Ti2InSbC (R3m, #160) by ML-r2SCAN => predicted band gap 0.00 eV
TiMn3Fe2O12 (C2/c, #15) by ML-r2SCAN+U => shear modulus 82 GPa
La2O3 (210) (Pbca, #61) by ML-r2SCAN+rVV10 => surface energy 0.98 J/m²
RhIr3Si4 (201) (Pm, #6) by ML-r2SCAN => work function 4.86 eV
C16H12N2S3 (P-1, #2) by ML-r2SCAN+rVV10 => bulk modulus 12.1 GPa
AlGaN (12.5% Al)–InAlN (12.5% In) heterointerface, pseudomorphic on Al0.5625Ga0.4375N(0001) by ML-HSE06+SOC (remark: this method failed a lab check) => electron barrier from the first layer into the second 0.46 eV
Cu5MoB2 (I4/mmm, #139), Mo and Cu on each other's sites, charge: 0 by ML-r2SCAN => energy to exchange two nearby atoms 1.91 eV
largely disordered Y3Mg on amorphous Al2O3 by ML-r2SCAN (remark: a learned potential made the glass; this method failed a lab check) => effective work function 3.28 eV
amorphous SiO2/HfO2 gate stack with 75% Al–25% Yb oxide dipole layer by ML-r2SCAN (remark: a learned potential made the glass; this method failed a lab check; the HfO2 is largely crystalline) => threshold shift 0.044 V
HgHSe (P21/c) by ML-HSE06 => predicted band gap 1.91 eV
Cs4Ni2Te3S3 (I4/mcm, #140) by ML-r2SCAN+rVV10 => bulk modulus 23.6 GPa
Mg2BeSe3 (Imm2) by ML-r2SCAN => electronic permittivity by r2SCAN 4.68
V12CoNi2Ru (Pmma, #51) by ML-r2SCAN => predicted band gap 0.00 eV
HgAu2O4 (I41/a) by ML-r2SCANh (remark: without LO-TO splitting) => highest zone-center phonon 656 cm⁻¹
Sn12H14Br2O (P21, #4) by ML-HSE06 => predicted band gap 1.60 eV
Zn5SeS4 (I-4m2), Mn on Zn's site, in the growth that favours it most by ML-r2SCAN with HSE06 band edges (remark: further charges may be stable) => formation energy with Fermi level in mid gap -0.04 eV
Na2Cr2PaS6 (010) (C2/m, #12) by ML-r2SCAN => work function 4.04 eV
Y3AsO6 (Cmce, #64) by ML-HSE06 => formation energy -3.04 eV per atom
Au2GeBi (R-3m, #166) by ML-r2SCAN (remark: without LO-TO splitting) => highest zone-center phonon 146 cm⁻¹
amorphous SiO2/HfO2 gate stack with 75% Yb–25% Ho oxide dipole layer by ML-r2SCAN (remark: a learned potential made the glass; this method failed a lab check; the HfO2 is largely crystalline) => threshold shift -0.290 V
Cr2PdAu6 (C2/m) by ML-PBEsol => phonon-limited resistivity at 300 K 21.7 μΩ cm
ZrSiTe/GaTe monolayer contact by ML-r2SCAN+rVV10 => unrelaxed work of separation 0.24 J/m²
BaTi4Ir5 (R-3, #148) by ML-r2SCAN => bulk modulus 118 GPa
Mg2Er on top of AlGaN2 (000-1) by ML-r2SCAN => interface energy -0.59 J/m²
Ir(001) on KMgF3(110) (cubic perovskite structure) by ML-r2SCAN+rVV10 with HSE06 band edges => electron barrier 4.10 eV
Ba2Sn2SbP3 (C2, #5) by ML-HSE06 => predicted band gap 1.17 eV
C5H9NO2TiS (P21) by ML-r2SCAN+rVV10 (remark: without LO-TO splitting) => highest zone-center phonon 3237 cm⁻¹
NaEu(SO4)2·H2O (P21/c, #14) by ML-HSE06 => predicted band gap 2.92 eV
Mn5B6 (001) (Cmmm, #65) by ML-r2SCAN => work function 4.18 eV
La8Ta6WSiO32 (P1, #1) by ML-r2SCAN => shear modulus 61 GPa
PdPt2Sb2 (P212121, #19) by ML-r2SCAN, quasi-harmonic to first order => mean linear thermal expansion at 300 K by r2SCAN 10.9 10⁻⁶/K
Be14Zn2GaSi12Pd7Rh4 (Amm2) by ML-SCAN => predicted band gap 0.00 eV